Estimates, from a fitted model

ML-estimated minimum direct gap [eV]:
GdMg₉N₇ 3.29
CoSi₂.₉₁Ge₀.₀₉P₃ 1.52
Tb0.1Er0.9SeBr 3.11
tellurium disulfide 1.88
Ge₀.₉₅Ga₀.₀₅S 1.61
DySI 3.58
Lu₂Ru₂O₇ 0.81
orthorhombic Ge₀.₁Pb₀.₉S [Pnma, no. 62] 1.39
RbEuAsSe₄ 1.01
Cu₂SbI₅ 1.48
Nd₂SiSe₅ 2.02
Li₂Al₄O₇ 7.62
S₀.₀₃Se₀.₉₇ 1.97
NaLaSi₀.₈Ge₀.₂S₄ 3.55
Pt0.26Mn0.74S 1.67
ordered AlTlSe₀.₅S₁.₅ 2.25
Cs₂AgBiBr₁.₁₂I₄.₈₈ 2.06
In₄Se₇Ge 1.85
KGe₃Te₈PO₂₇ 4.47
B6Sb 3.05
Sn₀.₈In₀.₂S 1.46
Co(GeP)₃ 1.04
Ga₀.₇Fe₁.₃O₃ 2.64